crystal; functional; remark; electron Schottky barrier [eV]
single-layer PtTe₂/Pb(110) interface; ML-r2SCAN+rVV10 with HSE06 band edges; this method failed a lab check; 0.6
single-layer ZrS₂/PtTe interface; ML-r2SCAN+rVV10 with HSE06 band edges; this method failed a lab check; 0.3